Estimates, from a fitted model

For each compound: ML-estimated band-gap energy [eV]; ML-estimated total thermal conductivity [W/(cm K)]; ML-estimated CTE [10⁻⁶/K]
Ag0.97Cs0.03AuSe2, 0.65 0.0070 16.0
Zn0.87Fe0.13O (zinc iron oxide), 3.22 0.093 5.0
NaInS0.71Se1.29, 2.56 0.0129 19.6
NaTm0.9Sc0.1O2 (sodium thulium scandium oxide) (No. 225), 6.04 0.0388 14.8
K2Hg3Se4 (potassium mercury selenide), 1.86 0.00427 24.0
CsTmSiO4, 6.56 0.0174 10.9
CuAlS1.64Se0.36, 3.23 0.0214 8.4
Mo2SeO3, 1.44 0.149 6.8
La1.92Sm0.08PdO4 (lanthanum samarium palladium oxide), 1.29 0.0290 10.8
RbFe2BiO5, 1.79 0.0264 11.3
TaAgS2O7 (No. 63), 3.63 0.0145 13.2
Sr6Co7AsIO16, 2.44 0.0182 12.0
LiCaInF6 (lithium calcium indium fluoride), 8.60 0.0328 17.6
Cs2AgS4P, 2.77 0.00466 26.9
Cs1.88Cu0.12TeI6, 1.41 0.00440 40.9
CsSn0.08Yb0.92Se2 (cesium tin ytterbium selenide), 1.89 0.0093 20.5
Ti0.83Zr0.17O2 (titanium zirconium oxide), 3.24 0.0313 8.0
ErLu2ZnSbO4, 1.49 0.0207 10.8
Ca2B6S11, 3.50 0.0338 12.0
Rb2In2SiS6, 3.24 0.0095 17.7
Zn0.99Ga0.01O (zinc gallium oxide), 3.30 0.306 4.4
Gd1.61Y0.39O3 (gadolinium yttrium oxide), 5.53 0.0449 8.8
Ca0.2SSn0.8 (Fm-3m), 0.99 0.0109 17.9
NiCl1.5Br0.5, 3.06 0.0296 21.7